Estimated by a model fitted to DFT

According to estimated HSE06, As on Si's site next to P on Si's site in 3C-SiC in F-43m has a complex binding energy (> 0 is attractive) for (As_Si–P_Si)•• from As_Si• + P_Si• of -0.49 eV.

At the ML-estimated HSE06 level, substitutional nitrogen on the oxygen site next to substitutional yttrium on the gallium site in beta-gallia shows a complex binding energy (> 0 is attractive) for neutral pair from neutral constituents of -0.44 eV.

According to ML-estimated HSE06, substitutional lanthanum on the hafnium site next to nitrogen in an interstitial position in monoclinic hafnium dioxide in P21/c has a complex binding energy (> 0 is attractive) for (La_Hf–N_i)′ from La_Hf′ + N_i× of 0.46 eV.

According to ML-HSE06, substitutional sulfur on the oxygen site next to substitutional tungsten on the aluminum site in theta-aluminium oxide has a complex binding energy (> 0 is attractive) for (S_O–W_Al)′′ from S_O× + W_Al′′ of 1.01 eV.

At the surrogate HSE06 level, substitutional silicon on the aluminum site next to sodium in an interstitial position in wurtzite aluminium nitride shows a complex binding energy (> 0 is attractive) for (Si_Al–Na_i)•• from Si_Al• + Na_i• of -0.55 eV.

At the ML-estimated HSE06 level, silver on a lattice site next to selenium on a lattice site in c-elemental silicon shows a complex binding energy (> 0 is attractive) for neutral pair from neutral constituents of 2.24 eV.

According to ML-predicted HSE06, substitutional calcium on the gallium site next to substitutional oxygen on the arsenic site in zinc-blende gallium(III) arsenide has a complex binding energy (> 0 is attractive) for Fermi energy at mid-gap of 1.57 eV.

At the estimated HSE06 level, substitutional phosphorus on the oxygen site next to substitutional zinc on the silicon site in alpha-quartz silicon dioxide shows a complex binding energy (> 0 is attractive) for Fermi energy at mid-gap of 2.43 eV.

According to ML-HSE06, substitutional calcium on the zirconium site next to substitutional tungsten on the zirconium site in baddeleyite (zirconium oxide) has a complex binding energy (> 0 is attractive) for (Ca_Zr–W_Zr)••• from Ca_Zr× + W_Zr•• + h⁺ of 0.37 eV.